ML-r²SCAN predicts that the (010) surface of BaYInO4 (Pca21) has an E_vac − E_VBM of 4.74 eV. ML-r²SCAN gives Nd2CO (10-2) (Pm) a specific surface energy of 0.89 J m-2.